Estimates for ideal, clean interfaces

With surrogate r2SCAN+rVV10, we obtain for the BaCu₂O₂ (001)/Ag₂O₃ (010) interface a work of separation (WoS) of 2.55 J m⁻².